Estimates only: a machine-learned model predicted what each named method would give, and no value below is a calculation or measurement. Some random noise has been added.

Using ML-predicted r2SCAN+rVV10, we find that the relaxed separation energy per unit area for TiAl(101)/HfO2(111) (baddeleyite structure) with a sheet density of 7.2e14 H atoms per cm² between film and substrate (remark: this method failed a lab check: a work of adhesion's change between two substrates) is about 1.2 J/m².
Using ML-predicted r2SCAN, we find that the separation energy per unit area (after relaxation, impurity kept on the side that minimizes the energy) for the Sn(100)/CuAl2-type Ni2B(101) stack with 1.1e15 F atoms per square centimetre between the layers (remark: not checked against measurements) is 1.15 J/m².
The short answer is that the ML-predicted HSE06 binding energy (neutral pair relative to its separate neutral parts, positive if bound) for the nearest-neighbour pair of a single Zn atom replacing Si and one Pd atom in an interstitial position in SiGe, ordered as zinc blende (the real alloy is random) is 1.63 eV.
The entry for MoS2 (P63/mmc) in which the S vacancy has captured the Ni_i defect records the ML-predicted HSE06 binding energy (separated minus paired, all defects neutral) as about 1.1 eV.
The ML-predicted r2SCAN energy of segregation (dopant at the optimal interface site minus dopant in the semiconductor) for substitutional Se on the Si site located at the Si(111)/Zr5Ge3 (Mn5Si3 type) boundary (remark: an idealized interface) is -2.1 eV.
Checked the ML-predicted r2SCAN+rVV10 relaxed separation work (lower of the values for leaving the impurity on the film or on the substrate) for Mg(0001) on TiB(210) (FeB structure) with 1.0e15 O atoms per square centimetre between them (remark: this method has passed no lab check, and failed one on pairs that react) and got 1.1 J/m².
At the ML-predicted HSE06 level, the neutral-pair binding energy for Cr occupying one Ga site next to an interstitial Mn atom in GaAs is 1.4 eV.
We report the ML-predicted HSE06 binding energy (separated minus paired, all defects neutral) for the Cr_i defect and a single C interstitial in adjacent positions in the TiO2 (I41/amd) lattice as 3.2 eV.
Within the ML-predicted r2SCAN+rVV10 approximation, the relaxed work of adhesion for the Ag(001)/rhombohedral MoB2-type MoB2(10-14) junction incorporating C at a dose of 4.3e14 cm^-2 (remark: this method has passed no lab check, and failed one on pairs that react) takes the value about 1.79 J/m2.
